Output of a DFT surrogate for real and hypothetical materials (not simulated directly)

| Compound | Symmetry | Case | Theory | Defect formation energy [eV] |
|---|---|---|---|---|
| Pd₆Al | R-3m | neutral vacant Al site, Al-rich chemical potentials | ML-DFT (r2SCAN) | 3.85 |
| La₃CoMg₅ | P-62m | neutral vacant Co site, Co-rich chemical potentials | ML-DFT (r2SCAN) | 0.25 |
| nickel(II) orthosilicate | Fddd | neutral vacant Si site, Si-rich chemical potentials | ML-r2SCAN+U | 12.67 |
| BaZnSn | P6₃mc | neutral vacant Zn site, Zn-rich chemical potentials | ML-DFT (r2SCAN) | 0.83 |
| Na₂ScTiS₄ | P2/m | neutral vacant S site, S-rich chemical potentials | ML-r2SCAN+rVV10 | 4.33 |
| Nb₂FeAl₃ | P6₃/mmc | neutral vacant Fe site, Fe-rich chemical potentials | ML-DFT (r2SCAN) | 1.90 |
| BaCdTe2 | Pnma | neutral Te vacancy, Te-rich | ML-r2SCAN+rVV10 | 2.23 |
| ScGaTe2Se | Cmc21 | neutral Se vacancy, Se-rich | ML-DFT (r2SCAN) | 3.04 |
| Sr₅Te₄Se | I4/mmm | neutral vacant Sr site, Sr-rich chemical potentials | ML-DFT (r2SCAN) | 6.19 |
| Ca₃In₂P₄ | Pmmn | neutral vacant Ca site, Ca-rich chemical potentials | ML-r2SCAN+rVV10 | 4.54 |
| MgZn3S4 | C2/m | neutral Mg vacancy, Mg-rich | ML-r2SCAN+rVV10 | 5.73 |
| NASICON-type RbZr₂(AsO₄)₃ | - | neutral vacant O site, O-rich chemical potentials | ML-DFT (r2SCAN) | 2.82 |
| ThP₂S₆ | P4₂/m | neutral vacant P site, P-rich chemical potentials | ML-r2SCAN+rVV10 | 2.87 |
| TaIrSi | Pnma | neutral Ta vacancy, Ta-rich | ML-DFT (r2SCAN) | 2.93 |
| Sr₅Co₃Ru₂O₁₄ | C2 | neutral vacant Sr site, Sr-rich chemical potentials | ML-r2SCAN+U | 7.67 |
| LaRuSi | Pnma | neutral vacant La site, La-rich chemical potentials | ML-DFT (r2SCAN) | 2.92 |
| V₄Rh₂N | Fd-3m | neutral vacant vanadium site, V-rich chemical potentials | ML-DFT (r2SCAN) | 2.43 |
| NiFe2O4 | I41/a | neutral O vacancy, O-rich | ML-r2SCAN+U | 4.15 |
| Hg₃Ga₂S₆ | R3 | neutral vacant S site, S-rich chemical potentials | ML-DFT (r2SCAN) | 1.34 |
| Rb12GaGe4NbS18 | Cm | neutral S vacancy, S-rich | ML-r2SCAN+rVV10 | 1.39 |
| Nb2HfGa | P63/mmc | neutral Ga vacancy, Ga-rich | ML-DFT (r2SCAN) | 3.30 |
| Sr₃IrO₆ | R-3 | neutral vacant Ir site, Ir-rich chemical potentials | ML-DFT (r2SCAN) | 9.37 |
| Ag₂InSe₃ | Fdd2 | neutral vacant Se site, Se-rich chemical potentials | ML-r2SCAN+rVV10 | 0.95 |
| Ca₄Al₂As₂N₃ | C2/m | neutral vacant N site, N-rich chemical potentials | ML-DFT (r2SCAN) | 1.22 |